The numbers that follow are not calculations or measurements: all are machine-learned estimates of what the specified method would give. Some random noise has been added.

Note on the interface between RuAl(110) and In2O3(110) (bixbyite structure) containing 2.8 Cl atoms per square nanometre (remark: this method failed a lab check: a work of adhesion's change between two substrates): relaxed work of separation with estimated r2SCAN+rVV10 is 1.1 J/m2.
Question: For the Cr(110)/SrF2(111) (fluorite structure) interface after the addition of C at a coverage of 0.44 ML (remark: not checked against measurements), what is the relaxed adhesion energy (work per area to split the interface, minimized over which surface keeps the impurity) in estimated r2SCAN? Answer: about 0.38 J/m².
The relaxed work of separation (impurity left on the energetically preferred surface) obtained with estimated r2SCAN for the Ni(111)/α-silicon nitride-type Si3N4(0001) interface after the addition of 3.9 atoms of Cl per square nanometre (remark: not checked against measurements) is about 0.30 J/m2.
The estimated r2SCAN+rVV10 functional places the relaxed work of separation (impurity left on the energetically preferred surface) for the CoAl(110)-on-Co-ended FeSi-type CoSi(111) interface carrying F at an areal density of 6.0 nm^-2 (remark: this method has passed no lab check, and failed one on pairs that react) at 1.3 J/m2.
What does estimated r2SCAN give for the relaxed work of adhesion of the Co(0001)/fluorite-type CaF2(111) interface with C at a coverage of 0.57 ML (remark: not checked against measurements)? about 0.3 J/m².
The estimated r2SCAN+rVV10 value of the relaxed interfacial work of separation for a film of Rh(001) on ZnAl2O4(001) (spinel structure) with 12.3 atoms of N per square nanometre at the interface (remark: this method failed a lab check: a work of adhesion's change between two substrates) is about 0.7 J/m².
For a layer of Sr(001) on a substrate of TiC(001) (rock salt structure) with 7.1e14 N atoms per square centimetre sandwiched between them (remark: this method has passed no lab check, and failed one on pairs that react), the estimated r2SCAN+rVV10 work of separation (relaxed, with the impurity staying on whichever surface gives the lower energy) is 1.4 J/m².
The estimated r2SCAN+rVV10 prediction for the work of separation after relaxation of a layer of Na(110) on a substrate of ZrO2(111) (baddeleyite structure) with H impurities at 3.0e14 cm⁻² sandwiched between them (remark: this method failed a lab check: a work of adhesion's change between two substrates) is 1.01 J/m².
Question: For the Sn(100)/W-ended W2B(001) (CuAl2 structure) boundary decorated with O at 0.90 monolayer coverage (remark: not checked against measurements), what is the relaxed work of separation in estimated r2SCAN? Answer: 0.6 J/m².
For a system consisting of the W(110)/α-cristobalite-type SiO2(111) junction incorporating 2.9 atoms/nm² of P (remark: this method failed a lab check: a work of adhesion's change between two substrates), the estimated r2SCAN+rVV10 impurity-modified work of separation is 0.5 J/m2.
Q: What is the estimated r2SCAN+rVV10 relaxed adhesion energy (work per area to split the interface, minimized over which surface keeps the impurity) for Fe(110) bonded to rutile-type ZnF2(110) with Cl at 1/4 monolayer coverage in between (remark: this method failed a lab check: a work of adhesion's change between two substrates)? A: 0.31 J/m2.
Using estimated r2SCAN, we find that the relaxed work of separation for the Mg(0001)/Ti-ended Ti2GaC(0001) (211 MAX structure) stack with Mn at a dose of 1.2e15 cm^-2 between the layers (remark: not checked against measurements) is 2.8 J/m2.
Q: What is the estimated r2SCAN+rVV10 relaxed work of separation for Cr(110) on NbN(110) (rock salt structure) with 1.0e15 H atoms per square centimetre where the two meet (remark: this method has passed no lab check, and failed one on pairs that react)? A: about 2.4 J/m².
The relaxed separation work that estimated r2SCAN assigns to Pd(111) on ZnO(10-10) (wurtzite structure) with B at a dose of 4.0e14 cm^-2 between them (remark: not checked against measurements) is 2.2 J/m2.
